Estimates, from a fitted model

# ML-estimated band gap E_g [eV]; ML-estimated formation enthalpy [eV/atom]; ML-estimated coefficient of thermal conductivity [W/(cm K)]; ML-estimated Debye characteristic temperature [K]; ML-estimated modulus of rigidity [GPa]
GeAg2CdAs2Se7 1.6 -0.25 0.00392 180 14.8
NaGaSiSe4 3.0 -0.9 0.0111 200 12.5
Sr3MnSb2O9 2.9 -2.5 0.0237 420 61
aluminum indium phosphide Al0.42In0.58P 2.3 -0.51 0.133 360 38.8
Nd2Ba(SeO)2 2.9 -3.0 0.0214 250 34.9
YbHO2 (Pnma, orthorhombic) 4.5 -2.8 0.0425 400 54
EuBSe3O12 3.3 -1.5 0.0258 310 23.2
holmium iodide HoI2 1.4 -1.5 0.0337 130 10.9
As2O8W 3.6 -1.6 0.0457 380 43.9
Mg0.11Fe1.89SiO4 3.3 -2.2 0.0295 520 53
niobium calcium oxide Nb1.94Ca0.06O5 3.4 -2.8 0.0271 450 57
VAs23.28P0.72O41 2.6 -1.5 0.0212 270 15.8
Cd0.02Ga0.98Te0.02As0.98 1.4 -0.40 0.166 330 43.3
silver copper iodide Ag2CuI4 2.0 -0.35 0.00310 100 6.1
magnesium iron copper oxide MgFe4CuO8 1.7 -1.8 0.060 530 60
InGaS2Se0.92Co0.08 2.3 -0.8 0.0128 230 19.1
CsSb3C2O12 3.8 -1.6 0.0328 360 39.2
lithium aluminum gallium selenide Li5Al0.96Ga0.04Se4 (P21/m, monoclinic) 3.7 -1.4 0.0232 300 19.9
Cu2O0.48N0.52 1.7 -0.08 0.0361 250 22.5
Ba(HSe)2 3.2 -1.0 0.0201 160 8.8
Ba0.1C9.9H9O4 3.5 -0.30 0.0347 290 5.8
K3As2Pd3Ru3S14 1.2 -0.62 0.0203 210 13.8
Sc0.95In0.05O1.4H0.2 4.9 -3.5 0.0473 600 71
potassium indium oxide KInO2 3.8 -1.9 0.059 420 53
CrCN2 (R-3m, rhombohedral) 2.0 -0.16 0.123 560 64
La3Mg3In2ClO10 4.2 -3.0 0.0246 420 56
cadmium calcium oxide Cd0.17Ca0.83O 4.9 -3.0 0.056 550 71
NbCuO2 1.2 -1.9 0.111 400 62
Cs4Mn2Ag8GeTe10 1.1 -0.52 0.00316 130 9.7
La3Gd5O12 5.5 -3.8 0.0204 370 59
thallium silver sulfide TlAgS2 1.3 -0.19 0.0106 170 13.7
thulium orthoniobate 4.9 -3.5 0.0290 430 68